Estimated by a model fitted to DFT

Crystal; Space group; Case; Method; Remark; Result
beta-Si3N4; -; interstitial Na atom paired with O on the N site; ML-hybrid DFT (HSE06); -; binding energy (positive if they attract) (Fermi level at the conduction band's bottom) 1.06 eV
monoclinic ZrO2; P21/c, monoclinic; O self-interstitial paired with Ga on the Zr site; ML-estimated hybrid DFT (HSE06); shallow levels aren't counted; transition level below conduction band (0/-1) 3.75 eV